Surrogate-model predictions

With ML-predicted r2SCAN+rVV10, we obtain for P-3m1 Ti2O(0001) on Pm-3m FeNi3(111) a work of interfacial separation of 5.63 J/m2.
Calculations on the HfSi (110)/TlErS2 (0001) interface with ML-predicted r2SCAN+rVV10 (remark: this method failed a lab check: work of separation) yield a work of interfacial separation of 0.76 J/m2.
With ML-predicted r2SCAN+rVV10, we obtain for the Mo2C (101)/ZnCO3 (10-14) interface (remark: this method failed a lab check: work of separation) a work of interfacial separation of 1.16 J/m2.
Calculations on the LaRh2 (110)/Ti (0001) interface with ML-predicted r2SCAN+rVV10 yield a work of interfacial separation of 4.49 J/m2.
With ML-predicted r2SCAN+rVV10, we obtain for the TaMoN (001)/TiAlN2 (110) [rock salt (100)] interface a work of interfacial separation of 3.05 J/m2.
Calculations on the CrB (111)/Pr2O2Se (01-11) interface with ML-predicted r2SCAN+rVV10 (remark: this method failed a lab check: work of separation) yield a work of interfacial separation of 1.74 J/m2.
Calculations on the TaGe2 (10-10)/NbGa3 (101) interface with ML-predicted r2SCAN+rVV10 yield a work of interfacial separation of 3 J/m2.
With ML-predicted r2SCAN+rVV10, we obtain for C2/c SrGa4O7(100) on C2/c CaGa4O7(100) a work of interfacial separation of 2.77 J/m2.